Learned estimates of DFT results for possibly hypothetical materials.

| Formula | Functional | Remark | Young modulus [GPa] |
|---|---|---|---|
| amorphous Al62Hf38 oxynitride with 35% N | ML-r2SCAN+rVV10 | a learned potential made the glass | 170 |